the Bi2O3(10-1)/Ca3VN3(100) interface was studied in ML-r2SCAN+rVV10 with HSE06 band edges, where its valence offset (film less substrate) equals -1.79 eV. Within ML-r2SCAN+rVV10 with HSE06 band edges, the TiCoSb(100)/Sr2TiO4(001) interface, fit 2 is found to have a valence offset (film less substrate) of 2.16 eV. Within ML-r2SCAN+rVV10 with HSE06 band edges, the perovskite CaSnO3(001)/InSb(111)A interface is found to have a valence offset (film less substrate) of -3.55 eV. the SrO2(001)/CrCl3(0001) interface was studied in ML-r2SCAN+rVV10 with HSE06 band edges, where its valence offset (film less substrate) equals 2.11 eV.